{"compound": "Sr2O(SO4)", "space_group": "C2/m", "system": "(001) surface, from the bulk band edges", "method": "ML-r2SCAN meta-GGA", "valence band maximum below the vacuum level [eV]": 5.65}
{"compound": "SrZn(CN2)2", "space_group": "#14", "system": "(100)-oriented surface, from the bulk band edges", "method": "ML-r2SCAN meta-GGA", "valence band maximum below the vacuum level [eV]": 5.64}
{"compound": "K2NaCrF6", "space_group": "#166", "system": "(11-20)-oriented surface, from the bulk band edges", "method": "ML-HSE06 hybrid DFT", "valence band maximum below the vacuum level [eV]": 7.83}
{"compound": "defect chalcopyrite ZnAl2Se4", "system": "(100)-oriented surface, from the bulk band edges", "method": "ML-r²SCAN+rVV10", "valence band maximum below the vacuum level [eV]": 7.13}
{"compound": "TlCu2Br3", "space_group": "#63", "system": "(100)-oriented surface, from the bulk band edges", "method": "ML-HSE06 hybrid DFT", "valence band maximum below the vacuum level [eV]": 5.78}
{"compound": "Cd3(BiO3)2", "space_group": "#2", "system": "(001)-oriented surface, from the bulk band edges", "method": "ML-HSE06 hybrid DFT", "valence band maximum below the vacuum level [eV]": 5.88}
{"compound": "BaBiO(BO3)", "space_group": "Pnma", "system": "(101) surface, from the bulk band edges", "method": "ML-HSE06 hybrid DFT", "valence band maximum below the vacuum level [eV]": 6.46}
{"compound": "La4Ti4SeO13", "space_group": "#127", "system": "(210)-oriented surface, from the bulk band edges", "method": "ML-r2SCAN meta-GGA", "valence band maximum below the vacuum level [eV]": 5.11}
{"compound": "MgB2O4", "space_group": "#148", "system": "(10-14)-oriented surface, from the bulk band edges", "method": "ML-HSE06 hybrid DFT", "valence band maximum below the vacuum level [eV]": 8.59}
{"compound": "Sc4NS3Cl3", "space_group": "Cmc21", "system": "(010) surface, from the bulk band edges", "method": "ML-r2SCAN meta-GGA", "valence band maximum below the vacuum level [eV]": 6.79}
{"compound": "ZnHfO3", "space_group": "#15", "system": "(310)-oriented surface, from the bulk band edges", "method": "ML-r²SCAN+U", "valence band maximum below the vacuum level [eV]": 7.30}
{"compound": "KSn2Cl5", "space_group": "#140", "system": "(101)-oriented surface, from the bulk band edges", "method": "ML-HSE06 hybrid DFT", "valence band maximum below the vacuum level [eV]": 6.93}
{"compound": "Be2SnAs4", "space_group": "#62", "system": "(101)-oriented surface, from the bulk band edges", "method": "ML-r²SCAN+rVV10", "valence band maximum below the vacuum level [eV]": 4.78}
{"compound": "La3GeN4H", "space_group": "#62", "system": "(100)-oriented surface, from the bulk band edges", "method": "ML-HSE06 hybrid DFT", "valence band maximum below the vacuum level [eV]": 4.68}
{"compound": "LiYMgTe3", "space_group": "P6322", "system": "(0001) surface, from the bulk band edges", "method": "ML-r²SCAN+rVV10", "valence band maximum below the vacuum level [eV]": 4.36}
{"compound": "TmIn3Al8P12", "space_group": "P1", "system": "(100) surface, from the bulk band edges", "method": "ML-r2SCAN meta-GGA", "remark": "4f levels left out", "valence band maximum below the vacuum level [eV]": 5.74}
{"compound": "Ba3FeRu2O9", "space_group": "#186", "system": "(11-23)-oriented surface, from the bulk band edges", "method": "ML-HSE06 hybrid DFT", "valence band maximum below the vacuum level [eV]": 4.77}
{"compound": "Ba2YBiO6", "space_group": "#12", "system": "(001)-oriented surface, from the bulk band edges", "method": "ML-r2SCAN meta-GGA", "valence band maximum below the vacuum level [eV]": 4.22}
{"compound": "Lu2ZrO5", "space_group": "Cmc21", "system": "(010) surface, from the bulk band edges", "method": "ML-HSE06 hybrid DFT", "valence band maximum below the vacuum level [eV]": 8.11}
{"compound": "LiCaAlN2", "space_group": "#14", "system": "(100)-oriented surface, from the bulk band edges", "method": "ML-HSE06 hybrid DFT", "valence band maximum below the vacuum level [eV]": 3.25}
{"compound": "Ce2ZrO6", "space_group": "#15", "system": "(110)-oriented surface, from the bulk band edges", "method": "ML-HSE06 hybrid DFT", "valence band maximum below the vacuum level [eV]": 6.95}
{"compound": "Sc3Bi5Rh2S5O30", "space_group": "#9", "system": "(010)-oriented surface, from the bulk band edges", "method": "ML-r2SCAN meta-GGA", "valence band maximum below the vacuum level [eV]": 6.34}
{"compound": "CsZnScS3", "space_group": "#63", "system": "(011)-oriented surface, from the bulk band edges", "method": "ML-HSE06 hybrid DFT", "valence band maximum below the vacuum level [eV]": 5.64}
{"compound": "La2SnOS4", "space_group": "#55", "system": "(100)-oriented surface, from the bulk band edges", "method": "ML-r2SCAN meta-GGA", "valence band maximum below the vacuum level [eV]": 5.85}